* amorphous La98Hf2 oxynitride with 50% N: ML-r2SCAN meta-GGA (remark: a learned potential made the glass) dielectric constant κ (static) 28.3
* CaTb12Ga2SbN2 (P2/m, #10): ML-GGA-PBEsol formation enthalpy -0.67 eV atom⁻¹
* La3ZrB8 (P6/mmm, #191): ML-r2SCAN meta-GGA bulk modulus 147 GPa
* Cu2Rh4Si2B (I4/mmm, #139), neutral V_Rh, Rh-rich: ML-r2SCAN meta-GGA formation energy E_f 1.79 eV
* NdTa3In2O12 (Cmmm): ML-r2SCAN meta-GGA bulk modulus 199 GPa
* Y2PtGe6 (Amm2, #38): ML-r2SCAN meta-GGA estimated bandgap energy 0.00 eV
* Ta3V2O10 (Pmmn, #59): ML-r2SCAN meta-GGA formation enthalpy -2.97 eV atom⁻¹
* ZrWN2 (1 0 2) surface (Pnma, #62): ML-r2SCAN meta-GGA surface energy σ 2.17 J/m2